Neural-network predictions:

We ran ML-r2SCAN+rVV10 on Sr2HfRh [Amm2] and found that its E_form (SOC) is -0.20 eV per atom. We ran ML-r2SCAN on Ca2NiRhZn [Imm2] and found that its E_form (SOC) is -0.38 eV per atom.